Task: estimate the ML-r2SCAN+rVV10 result for amorphous In75Ga16Zn9 oxide (remark: a learned potential made the glass).
Answer: density 6.58 g/cm³

Task: estimate the ML-r2SCAN result for monoclinic Ba3Lu2O9Yb2 (space group Pc).
Answer: bulk modulus 118 GPa

Task: estimate the ML-r2SCAN+rVV10 with HSE06 band edges result for ruthenium (10-10) (P63/mmc) on top of lead zirconate (001) (Pbam) (remark: this method failed a lab check).
Answer: electron barrier 1.25 eV

Q: What does ML-r2SCAN+rVV10 give for non-crystalline Ag77Al16Te7 (remark: a learned potential made the glass)?
A: The formation energy is -0.03 eV/atom.

Q: What does ML-r2SCAN+rVV10 give for antimony (0001) bonded to CoO-terminated PtCoO2 (01−11) (remark: this method failed a lab check)?
A: The work of separation is 1.25 J/m².

Task: estimate the ML-r2SCAN+rVV10 result for non-crystalline H18Si82 (ρ = 1.947 g/cm³) (remark: a learned potential made the glass).
Answer: formation energy 0.26 eV/atom

Task: estimate the ML-r2SCAN+rVV10 with HSE06 band edges result for N on S's site in W26S53 (space group Cm) (remark: further charges may be stable).
Answer: transition level above valence band (0/-1) 0.17 eV

Task: estimate the ML-r2SCAN+rVV10 result for orthorhombic AlAs2Cs2Na (space group Ibam) (at 300 K).
Answer: isotopically pure lattice thermal conductivity 1.86 W/(m K)

Task: estimate the ML-r2SCAN result for Ti at infinite dilution in hexagonal Nb (space group P63/mmc).
Answer: heat of solution from its element 0.02 eV

Q: What does an ML model of the study of a defect (r2SCAN, against HSE06's band edges) give for N on O's site in BeGa2O4 (space group R-3) (remark: further charges may be stable)?
A: The defect's formation energy in mid-gap, under the growth that favours it is 2.50 eV.

Q: What does ML-r2SCAN give for the (210) surface of Sr2Mg12Al7 (space group P-3)?
A: The work function is 3.64 eV.

Q: What does ML-r2SCAN+rVV10 give for tetragonal Bi4ScYZn2 (space group I-42d)?
A: The bulk modulus is 57 GPa.

Task: estimate the ML-r2SCAN result for orthorhombic Ga3Pr3Pt8 (space group Immm) (remark: without LO-TO splitting).
Answer: top optical phonon 232 cm-1

Q: What does ML-r2SCAN+rVV10 with HSE06 band edges give for cadmium (0001) bonded to calcium stannate (001)?
A: The electron barrier is 0.65 eV.

Q: What does ML-r2SCAN give for Ge2As2S7 (space group Fdd2)?
A: The estimated band gap is 2.72 eV.

Q: What does ML-r2SCAN with HSE06 band edges give for Sc3Ir/diamond (111) (remark: this method failed a lab check)?
A: The electron barrier is 4.05 eV.

Q: What does ML-r2SCAN+rVV10 with HSE06 band edges give for gold (001) bonded to lanthanum oxyorthosilicate (−101)?
A: The electron barrier is 3.55 eV.

Task: estimate the ML-r2SCAN, from the Fermi surface result for Cu3SbN4 (space group I-42m).
Answer: mean plasma frequency 3.45 eV

Task: estimate the ML-r2SCAN+rVV10 result for the single-layer gallium telluride/tin (100) interface.
Answer: unrelaxed work of separation 0.32 J/m²

Q: What does ML-r2SCAN give for rhombohedral Ba2Ir2La2MgO12 (space group R-3)?
A: The energy of formation is -2.36 eV/atom.

Q: What does ML-r2SCAN+U give for monoclinic In3NaO8 (space group C2/m)?
A: The energy of formation is -1.23 eV/atom.

Q: What does ML-HSE06 give for monoclinic C11H20AuClN2 (space group C2/c)?
A: The estimated band gap is 4.81 eV.

Task: estimate the ML-r2SCAN result for a (001) slab of tetragonal AlCa4Zn (space group P4/mmm).
Answer: work function 3.14 eV

Task: estimate the ML-r2SCAN+rVV10 result for monoclinic EuLa2Te4 (space group P2/m).
Answer: estimated band gap 0.05 eV

Q: What does ML-r2SCAN+rVV10 give for orthorhombic AlCl4H4N (space group Pnma)?
A: The energy of formation is -1.14 eV/atom.

Q: What does ML-r2SCAN+rVV10 give for Ba2TeSe (space group R-3m)?
A: The mean electron mass is 0.41 m_e.

Task: estimate the ML-r2SCAN result for a (211) slab of cubic H3RhSr (space group Pm-3m).
Answer: surface energy 1.05 J/m2

Task: estimate the ML-r2SCAN+rVV10 result for rhombohedral Bi28Cd33S7 (space group R3).
Answer: estimated band gap 0.00 eV

Q: What does ML-r2SCAN give for tetragonal Ag2Pd2Zn (space group I4/mmm)?
A: The estimated band gap is 0.00 eV.

Q: What does ML-r2SCAN give for a (101) slab of tetragonal CoCuLa2N (space group P4/mmm)?
A: The surface energy is 1.12 J/m2.

Q: What does ML-r2SCAN give for the (0001) surface of Ti6Ge (space group P31m)?
A: The work function is 4.24 eV.

Q: What does an ML model of a learned potential give for amorphous Si71Ta20Sc9 oxynitride with 20% N?
A: The density is 3.63 g/cm³.